Surrogate-model predictions

## film of Be (10-11) on Ta₂Ni (110)
surrogate r2SCAN+rVV10 results
work of separation: 4.65 J/m²

## film of Nb₃Si (100) on BiGaO₃ (010)
surrogate r2SCAN+rVV10 results
remark: this method failed a lab check: work of separation
work of separation: 1.75 J/m²

## Co (0001)/Nb₂C (01−12) stack
surrogate r2SCAN+rVV10 results
remark: this method has passed no lab check, and failed one on pairs that react
work of separation: 3.6 J/m²

## film of NbAs (001) on monoclinic MoO₂ (100)
surrogate r2SCAN+rVV10 results
work of separation: 3.16 J/m²

## film of ThSe (100) on Mo₃B₂ (201)
surrogate r2SCAN+rVV10 results
work of separation: 2.44 J/m²

## film of Ag (110) on LiI (111)
surrogate r2SCAN+rVV10 results
remark: this method failed a lab check: work of separation
work of separation: 0.6 J/m²

## Sb(0001) on SrHfO3(001) (orthorhombic perovskite structure)
surrogate r2SCAN+rVV10 results
remark: this method failed a lab check: a work of adhesion's change between two substrates
work of separation: 0.45 J/m²

## film of Co₂AlSi₂ (0001) on WN (10-12)
surrogate r2SCAN+rVV10 results
work of separation: 3.78 J/m²

## film of YPd₃ (111) on V₃Si (111)
surrogate r2SCAN+rVV10 results
work of separation: 3.31 J/m²

## Im-3m Mo(111) on Cmcm ScGe(001)
surrogate r2SCAN+rVV10 results
work of separation: 3.43 J/m²

## P4/mbm Mo3B2(100) on Pnnm PtO2(010)
surrogate r2SCAN+rVV10 results
remark: this method failed a lab check: work of separation
work of separation: 4.46 J/m²

## film of NbAs (001) on CrGeTe₃ (0001)
surrogate r2SCAN+rVV10 results
remark: this method failed a lab check: work of separation
work of separation: 1.99 J/m²

## film of Co₂MnSi (110) on RuSb₂ (110)
surrogate r2SCAN+rVV10 results
remark: this method failed a lab check: work of separation
work of separation: 2 J/m²

## Fm-3m Ir2P(110) on Cc Ga2Se3(010)
surrogate r2SCAN+rVV10 results
remark: this method failed a lab check: work of separation
work of separation: 1.6 J/m²

## Cmcm NaAlF4(010) on Pm-3m CsBr(110)
surrogate r2SCAN+rVV10 results
work of separation: 0.3 J/m²

## film of Bi₄Te₃ (10-14) on KLaS₂ (0001)
surrogate r2SCAN+rVV10 results
work of separation: 0.23 J/m²

## film of BaSiO₃ (001) on MgB₄ (001)
surrogate r2SCAN+rVV10 results
work of separation: 1.41 J/m²

## film of monoclinic MoO₂ (100) on ZrIr₃ (111)
surrogate r2SCAN+rVV10 results
work of separation: 2.58 J/m²

## film of RbHoS₂ (0001) on Ge₂As₂Te₅ (0001)
surrogate r2SCAN+rVV10 results
work of separation: 0.29 J/m²

## film of BaNb₄O₆ (001) on Zr₃Al₃C₅ (0001)
surrogate r2SCAN+rVV10 results
work of separation: 2.08 J/m²

## P-3m1 Ta2C(0001) on Fm-3m ZrB12(111)
surrogate r2SCAN+rVV10 results
work of separation: 8.02 J/m²

## film of BaAg₅ (10-10) on InGaO₃ (0001)
surrogate r2SCAN+rVV10 results
remark: this method failed a lab check: work of separation
work of separation: 1.71 J/m²

## Fm-3m ZrO2(111) on I-42d CuGaS2(110)
surrogate r2SCAN+rVV10 results
work of separation: 0.91 J/m²

## Im-3m Na(110) on P-1 CaGe2O5(010)
surrogate r2SCAN+rVV10 results
remark: this method failed a lab check: work of separation
work of separation: 0.74 J/m²

## film of MgCu₂ (110) on MgTe₂ (110)
surrogate r2SCAN+rVV10 results
remark: this method failed a lab check: work of separation
work of separation: 1.91 J/m²

## film of Pd₁₃Te₃ (111) on PtSn₂ (111)
surrogate r2SCAN+rVV10 results
work of separation: 2.59 J/m²

## film of CoSn (20-21) on V (110)
surrogate r2SCAN+rVV10 results
work of separation: 4.01 J/m²

## Pnnm Ti2Se(110) on F-43m BAs(110)
surrogate r2SCAN+rVV10 results
remark: this method failed a lab check: work of separation
work of separation: 3.02 J/m²

## Pm-3n Mo3Ga(111) on Pbam Y4C5(100)
surrogate r2SCAN+rVV10 results
work of separation: 2.46 J/m²

## film of Ir₃Si₄ (100) on FePt (101)
surrogate r2SCAN+rVV10 results
work of separation: 3.2 J/m²

## film of Ni₂B (101) on Ir₂Si (001)
surrogate r2SCAN+rVV10 results
work of separation: 4.11 J/m²

## film of Zn (10-10) on CaMgC₂O₆ (10-14)
surrogate r2SCAN+rVV10 results
remark: this method failed a lab check: work of separation
work of separation: 0.43 J/m²